Rough figures, taken from calculations and perturbed at random.

For the segregation energy (from the interior of GaAs) for a substitutional Sn impurity (Al or Ga site) at the Al<sub>0.5</sub>Ga<sub>0.5</sub>As/GaAs(001) interface (1.56×10¹⁴ per cm²), the approximate r2SCAN value is about -0.13 eV.
For substitutional P on Ge or Si sites at the Ge/Si(110) interface (0.8×10¹⁴ per cm²), the approximate r2SCAN segregation energy (from the interior of Si) is about -0.04 eV.
Entry for Pb_Ge or Pb_Si at the Ge/Si<sub>0.25</sub>Ge<sub>0.75</sub>(001) heterointerface (0.79×10¹⁴ per cm²) (remark: the alloy is an ordered stand-in): approximate r2SCAN segregation energy (from the interior of Si0.25Ge0.75) = about -0.06 eV.
This section concerns substitutional Sn on the Al, Ga or In site at the In<sub>0.5</sub>Al<sub>0.5</sub>As/In<sub>0.5</sub>Ga<sub>0.5</sub>As(001) heterointerface (0.72×10¹⁴ per cm²), whose segregation energy (from the interior of In0.5Ga0.5As) in approximate r2SCAN is 0.11 eV.
